Surrogate-model predictions

anatase TiO$_2$, Vac$_\text{Ti}$–K$_\text{i}$ | ML-hybrid DFT (HSE06) (remark: shallow levels aren't counted) | E$_c$ − ε(+1/-3): 1.91 eV
monoclinic HfO$_2$, Li$_\text{Hf}$–W$_\text{Hf}$ | ML-hybrid DFT (HSE06) (remark: shallow levels aren't counted) | E$_c$ − ε(+1/-1): 4.46 eV
Si, N$_\text{Si}$–Na$_\text{i}$ | ML-hybrid DFT (HSE06) (remark: shallow levels aren't counted) | E$_c$ − ε(+1/0): 1.07 eV
4H-SiC, Vac$_\text{Si}$–Cl$_\text{i}$ | ML-estimated hybrid DFT (HSE06) (remark: shallow levels aren't counted) | E$_c$ − ε(0/-1): 1.27 eV
2H-MoS$_2$, Cu$_\text{Mo}$–Li$_\text{i}$ | ML-predicted hybrid DFT (HSE06) (remark: shallow levels aren't counted) | E$_c$ − ε(-1/-2): 0.68 eV
cubic Y2O3 (Ia-3), Ga on O's site next to Ta on Y's site | ML-hybrid DFT (HSE06) (remark: shallow levels aren't counted) | E$_c$ − ε(-1/-2): 0.13 eV
BN (F$\bar{4}$3m, no. 216), Vac$_\text{B}$–K$_\text{i}$ | estimated hybrid DFT (HSE06) (remark: shallow levels aren't counted) | E$_c$ − ε(-1/-2): 2.97 eV
HfSiO$_4$ (I4$_1$/amd, no. 141), Al$_\text{Si}$–Si$_\text{i}$ | ML-hybrid DFT (HSE06) (remark: shallow levels aren't counted) | E$_c$ − ε(+1/-1): 2.01 eV
ordered Hf$_{0.5}$Zr$_{0.5}$O$_2$ (Pc, no. 7), C$_\text{Zr}$–Si$_\text{Zr}$, alloy with ordered site occupancy | estimated hybrid DFT (HSE06) (remark: shallow levels aren't counted) | E$_c$ − ε(+4/+3): 5.15 eV
hexagonal La$_2$O$_3$, Cl$_\text{i}$–Fe$_\text{i}$ | ML-hybrid DFT (HSE06) (remark: shallow levels aren't counted) | E$_c$ − ε(+3/+2): 3.05 eV
AlN, Mg$_\text{Al}$–C$_\text{i}$ | estimated hybrid DFT (HSE06) (remark: shallow levels aren't counted) | E$_c$ − ε(-2/-3): 1.11 eV
GaN, Ga$_\text{i}$–Na$_\text{i}$ | ML-predicted hybrid DFT (HSE06) (remark: shallow levels aren't counted) | E$_c$ − ε(+4/+2): 1.65 eV
hexagonal GeO$_2$, Ga$_\text{Ge}$–S$_\text{O}$ | surrogate hybrid DFT (HSE06) (remark: shallow levels aren't counted) | E$_c$ − ε(+3/+1): 4.16 eV
GaP, C$_\text{i}$–Na$_\text{i}$ | surrogate hybrid DFT (HSE06) (remark: shallow levels aren't counted) | E$_c$ − ε(+2/+1): 2.13 eV
rutile SnO2 (P42/mnm), Mg on Sn's site next to N on O's site | estimated hybrid DFT (HSE06) (remark: shallow levels aren't counted) | E$_c$ − ε(+3/+2): 1.61 eV
InP, Fe$_\text{In}$–Se$_\text{P}$ | ML-predicted hybrid DFT (HSE06) (remark: shallow levels aren't counted) | E$_c$ − ε(+1/0): 1.11 eV
diamond (C), As$_\text{C}$–Li$_\text{i}$ | ML-estimated hybrid DFT (HSE06) (remark: shallow levels aren't counted) | E$_c$ − ε(+1/0): 2.49 eV
sinoite (Si$_2$N$_2$O), F$_\text{N}$–Mg$_\text{Si}$ | ML-estimated hybrid DFT (HSE06) (remark: shallow levels aren't counted) | E$_c$ − ε(-2/-4): 0.02 eV
ZrSiO$_4$ (I4$_1$/amd, no. 141), Vac$_\text{Zr}$–Cr$_\text{i}$ | ML-estimated hybrid DFT (HSE06) (remark: shallow levels aren't counted) | E$_c$ − ε(+2/+1): 5.8 eV
beta-Si3N4 (P63/m), C on Si's site next to Sc on Si's site | estimated hybrid DFT (HSE06) (remark: shallow levels aren't counted) | E$_c$ − ε(0/-1): 4.45 eV
zinc-blende ZnSe (F-43m), In on Zn's site next to a vacancy of Zn | estimated hybrid DFT (HSE06) (remark: shallow levels aren't counted) | E$_c$ − ε(0/-1): 2.03 eV
bixbyite In$_2$O$_3$, La$_\text{In}$–Sn$_\text{In}$ | ML-predicted hybrid DFT (HSE06) (remark: shallow levels aren't counted) | E$_c$ − ε(+2/+1): 2.46 eV
baddeleyite (ZrO$_2$), Cl$_\text{O}$–Co$_\text{i}$ | ML-predicted hybrid DFT (HSE06) (remark: shallow levels aren't counted) | E$_c$ − ε(+3/+2): 2.78 eV
β-Ga$_2$O$_3$ (C2/m, no. 12), Ge$_\text{Ga}$–Te$_\text{O}$ | surrogate hybrid DFT (HSE06) (remark: shallow levels aren't counted) | E$_c$ − ε(+5/+3): 3.61 eV